These calculated values have been blurred a little, so none is exact

monoclinic HfO2 [P21/c], single N atom replacing O with one Ti atom in place of a host Hf atom as its nearest neighbour
functional: approximate HSE06
transition level for +3/+2 relative to the VBM: 1.72 eV